a tetragonal CrO2(110) contact to cubic Ar(111), coincidence cell 2 was studied in ML-r2SCAN+rVV10 with HSE06 band edges (remark: this method failed a lab check), where its φ_Bn equals 5.35 eV.
Within ML-r2SCAN+rVV10 with HSE06 band edges, an orthorhombic Hf3AlN(021) contact to trigonal HfS2(0001) (remark: this method failed a lab check) is found to have a φ_Bn of 0.20 eV.
an α2-Ti3Al(10-10) contact to trigonal Ho2O2Se(0001) was studied in ML-r2SCAN+rVV10 with HSE06 band edges (remark: this method failed a lab check; 4f levels left out), where its φ_Bn equals 0.72 eV.
Im-3m Fe(110) on P213 ZrOS(110) was studied in ML-r2SCAN+rVV10 with HSE06 band edges (remark: this method failed a lab check), where its φ_Bn equals 0.85 eV.
Within ML-r2SCAN+rVV10 with HSE06 band edges, an ε-Cu15Si4(100) contact to orthorhombic Al4CO4(010), coincidence cell 2 (remark: this method failed a lab check) is found to have a φ_Bn of 1.86 eV.
Within ML-r2SCAN+rVV10 with HSE06 band edges, Pm-3m HoHg(100) on R-3m BaGeF6(10-10) (remark: this method failed a lab check; 4f levels left out) is found to have a φ_Bn of 0.97 eV.
P4/mmm FeNi(001) on P42/mnm MgTa2O6(100) was studied in ML-r2SCAN+rVV10 with HSE06 band edges (remark: this method failed a lab check), where its φ_Bn equals 0.69 eV.
an orthorhombic Pd2B(101) contact to cubic ZnSe(110) was studied in ML-r2SCAN+rVV10 with HSE06 band edges (remark: this method failed a lab check), where its φ_Bn equals 1.10 eV.
Within ML-r2SCAN+rVV10 with HSE06 band edges, a delafossite PtCoO2(0001) contact to rhombohedral RbTmS2(10-14) (remark: this method failed a lab check; 4f levels left out) is found to have a φ_Bn of 0.85 eV.
a fcc Ag(100) contact to orthorhombic ZnSb(001) was studied in ML-r2SCAN+rVV10 with HSE06 band edges (remark: this method failed a lab check), where its φ_Bn equals 0.51 eV.
Within ML-r2SCAN+rVV10 with HSE06 band edges, Fd-3m LuRh2(110) on F-43m BP(110) (remark: this method failed a lab check) is found to have a φ_Bn of 1.27 eV.
an orthorhombic CuTe(001) contact to cubic KHgF3(110) was studied in ML-r2SCAN+rVV10 with HSE06 band edges (remark: this method failed a lab check), where its φ_Bn equals 0.52 eV.
Within ML-r2SCAN+rVV10 with HSE06 band edges, P63/mmc Ru(0001) on P2/c MgWO4(010) (remark: this method failed a lab check) is found to have a φ_Bn of 0.61 eV.
Within ML-r2SCAN+rVV10 with HSE06 band edges, a fcc Cu(111) contact to monoclinic CaGa4O7(20-1) (remark: this method failed a lab check) is found to have a φ_Bn of 1.52 eV.
Within ML-r2SCAN+rVV10 with HSE06 band edges, a cubic Ir(100) contact to orthorhombic SrHfO3(010) (remark: this method failed a lab check) is found to have a φ_Bn of 2.95 eV.
a cubic TiN(100) contact to tetragonal MnO2(100) was studied in ML-r2SCAN+rVV10 with HSE06 band edges (remark: this method failed a lab check), where its φ_Bn equals 0.29 eV.